Neural-network predictions for real and hypothetical materials (not first-principles results).

Calculations on a-Ta$_{0.65}$Mg$_{0.26}$P$_{0.09}$O$_{2.11}$ with ML-r2SCAN with HSE06's shift (remark: a learned potential made the glass; this method failed a lab check) yield a predicted Tauc-plot optical bandgap of 4.85 eV. Calculations on SrZnO$_{2}$(001)/InGaN$_{2}$(010) [wurtzite (10-10)] with ML-r2SCAN+rVV10 (remark: this method failed a lab check) yield a work of separation (WoS) of 1.75 J m⁻². Calculations on Ga$_{4}$HgAs$_{4}$S (space group Cm, No. 8) with ML-r2SCAN yield a r2SCAN electronic dielectric constant of 11.2. Calculations on rubidium nickel indium bromide (RbNiInBr$_{6}$) (space group P312, No. 149) with ML-r2SCAN+U+rVV10 yield a formation energy from the elements of -1.10 eV atom⁻¹. With ML-r2SCAN+U, we obtain for Fe$_{7}$PuLi$_{7}$Te$_{2}$O$_{20}$ (space group P$\bar{6}$m2, No. 187) a formation energy from the elements of -1.86 eV atom⁻¹. Calculations on an Ir(100) contact to monolayer ZrS$_{2}$ with ML-r2SCAN+rVV10 yield an energy per unit area to separate the interface into unrelaxed slabs of 2.34 J m⁻². Calculations on F on Se's site in CuInSeS (space group Cc) with ML-r2SCAN with HSE06 band edges (remark: further charges may be stable) yield a transition level ε(+/0) measured from the VBM of 0.98 eV. Calculations on ordered Al$_{2}$Se$_{2.25}$S$_{0.75}$ (space group C2, No. 5) with ML-DD-r2SCANH with spin-orbit coupling yield a predicted E$_{g}$ of 3.78 eV.